Properties predicted by machine learning (not calculations)

| compound | space group | method | hole density-of-states effective mass [m_e] |
|---|---|---|---|
| Li7Mn9O32Rh7 | Cm | ML-r2SCAN+U | 5.5 |
| Tl2PdCl6 | Fm-3m | ML-r2SCAN+rVV10 | 6.7 |
| CdGeNa2Se4 | C2 | ML-r2SCAN+rVV10 | 1.32 |
| Br7SSc3 | P3m1 | ML-r2SCAN+U+rVV10 | 4.2 |